Rb6OTe2 in P-3m1; ML-HSE06; estimated bandgap: 2.41 eV
Ca6 Co4 Mg1 O17 Rh2 in Pc, #7; ML-HSE06; estimated bandgap: 0.43 eV
lithium lanthanum polyphosphate in C2/c, #15; ML-HSE06 with spin-orbit coupling; estimated bandgap: 7.82 eV
Er2(CN2)NBr in Cmmm; ML-HSE06 (remark: 4f levels left out); estimated bandgap: 2.94 eV